Surrogate-model predictions for real and hypothetical materials (not simulated directly).

Q: What does ML-r²SCAN give for PrP3O9·3H2O (P-6)?
A: The effective hole mass is 15.1 m_e.

Task: estimate the ML-r2SCAN+rVV10 result for amorphous 61.2ZrO2–29.5HfO2–9.3Ta2O5 (mol%) (remark: a learned potential made the glass).
Answer: formation energy E_f -3.57 eV atom⁻¹

Task: estimate the ML-r2SCAN+rVV10 result for amorphous 50.5In2O3–29.7Al2O3–19.8GeO2 (mol%) (remark: a learned potential made the glass).
Answer: Young's modulus 113 GPa

Task: estimate the ML-r²SCAN result for Ni76Nb24 metallic glass (remark: a learned potential made the glass).
Answer: formation energy E_f -0.10 eV atom⁻¹

Task: estimate the ML-r2SCAN+rVV10 result for amorphous 46.5HfO2–39.4GeO2–13.1SiO2–1Ta2O5 (mol%) (remark: a learned potential made the glass).
Answer: Young's modulus 92 GPa

Q: What does ML-r2SCAN with HSE06 band edges give for Se on N's site in Zr2N2Se (P63/mmc) (in the growth that favours it most) (remark: further charges may be stable)?
A: The defect formation enthalpy with the Fermi energy at midgap is 2.46 eV.

Task: estimate the ML-HSE result for amorphous 49.3Ta2O5–50.7SiO2 (mol%) (remark: a learned potential made the glass).
Answer: estimated energy gap including band tails 4.88 eV

Task: estimate the ML-r²SCAN result for the crystalline Ta3HfC4/Al2O3 interface, with 2 O/nm² at the interface (remark: a learned potential made the glass; this method failed a lab check).
Answer: EWF 4.95 eV